W4Bi2ErEuO18 (No. 62) / ML-DFT (r2SCAN) (remark: without LO-TO splitting) / highest zone-center phonon frequency: 966 cm-1
tetragonal BaTiO3(110) with a hexagonal MgB2(10-10) overlayer / ML-r2SCAN+rVV10 (remark: this method failed a lab check) / work of separation: 1.9 J/m²